Neural-network predictions for possibly hypothetical materials (not calculations)

- BaPrRhPd (space group P6$_{3}$mc): ML-r2SCAN+rVV10 (remark: 4f levels left out) predicted band gap 0.00 eV
- CdZnS2 (space group Pna21), Al on Zn's site, in the growth that favours it most: ML-r2SCAN with HSE06 band edges (remark: further charges may be stable) formation energy with the Fermi level at midgap -0.60 eV